None of the values below was calculated or measured; each is a machine-learned estimate of what the named method would yield. Some random noise has been added.

Within the estimated HSE06 approximation, the pairwise binding energy for Ta occupying one N site and the Bi-on-N substitution on neighbouring sites in orthorhombic Si2N2O (remark: all defects neutral) takes the value about 1.21 eV.
Here the binding energy (drop in energy from two distant neutral defects to one neutral pair) for the centre in MgO (Fm-3m) resulting from the capture of the Ti interstitial by the O monovacancy is given by estimated HSE06 as 3.28 eV.
The neutral-pair binding energy for an interstitial Cr atom directly beside substitutional P on the As site in zinc-blende AlAs, according to estimated HSE06, is about 0.37 eV.
Note that the estimated HSE06 neutral complex binding energy for one Sb atom in place of a host O atom immediately neighbouring one Co atom in place of a host Mg atom in MgO is 4.97 eV.
Estimated HSE06 defect-pair binding energy (all species neutral, positive for attraction) for the nearest-neighbour configuration of an extra C atom on the monolayer and one Cu atom adsorbed on the sheet in monolayer WS2: 0.1 eV.
The pair binding energy obtained with estimated HSE06 for interstitial W immediately neighbouring Si occupying one O site in Ga2O3 (remark: all defects neutral) is 2.4 eV.
For the pair dissociation energy (energy needed to split the neutral pair into isolated neutral defects) of the C-on-O substitution and the Ru_i defect on neighbouring sites in θ-Al2O3, estimated HSE06 yields 5.00 eV.
Estimated HSE06 puts the pairing energy (isolated neutral defects minus neutral pair, positive if bound) for O at a site normally held by S and Zn occupying one W site in adjacent positions in the monolayer WS2 lattice at 0.6 eV.
For O on the As sublattice and Hf at an interstitial site side by side in zinc-blende GaAs, the pair binding energy (energy of the isolated neutral defects minus that of the neutral pair) expected from estimated HSE06 is 1.8 eV.
The pair binding energy (neutral charge states, negative if unbound) that estimated HSE06 assigns to substitutional Te on the O site directly beside the Mg_Sc substitutional defect in bixbyite Sc2O3 is 2.0 eV.
Evaluating the association energy (energy released on pairing, with all species neutral) for Sb on the O sublattice immediately neighbouring the Cu-on-Sn substitution in SnO2 with estimated HSE06 gives 4.54 eV.
For the Bi-on-Zn substitution in the first coordination shell of one Co atom in place of a host Zn atom in zinc-blende ZnS, the pair dissociation energy (energy needed to split the neutral pair into isolated neutral defects) at the estimated HSE06 level of theory is 1.65 eV.
For reference, the estimated HSE06 pair binding energy (neutral charge states, negative if unbound) for Si substituting for Mo and an added Cl atom on top of the layer in adjacent positions in the monolayer MoTe2 lattice is 0.7 eV.
